Surrogate-model predictions

Q: What does ML-estimated r2SCAN+rVV10 give for the WN(10-10)/ZnSe(110) interface (remark: this method failed a lab check: work of separation)?
A: The W_sep is 0.44 J m⁻².

Q: What does ML-estimated r2SCAN+rVV10 give for R-3c NaNO3(0001) on Cmcm Ca3VN3(010)?
A: The W_sep is 0.8 J m⁻².

Q: What does ML-estimated r2SCAN+rVV10 give for Ca(001) on Pd2Si(0001) (Fe2P structure) (remark: this method has passed no lab check, and failed one on pairs that react)?
A: The W_sep is 2.45 J m⁻².

Q: What does ML-estimated r2SCAN+rVV10 give for the YIr2(100)/Zr3Si(110) interface?
A: The W_sep is 4.23 J m⁻².

Task: estimate the ML-estimated r2SCAN+rVV10 result for the Cu(111)/Cu2SiS3(010) interface (remark: this method failed a lab check: work of separation).
Answer: W_sep 1.42 J m⁻²

Q: What does ML-estimated r2SCAN+rVV10 give for Re(0001) on a TiSi(110) substrate (remark: this method has passed no lab check, and failed one on pairs that react)?
A: The W_sep is 3.81 J m⁻².

Q: What does ML-estimated r2SCAN+rVV10 give for the LaSn3(111)/ThO2(111) interface (remark: this method failed a lab check: work of separation)?
A: The W_sep is 0.88 J m⁻².

Task: estimate the ML-estimated r2SCAN+rVV10 result for the B13C2(01-12)/YCo5(10-10) interface.
Answer: W_sep 4.88 J m⁻²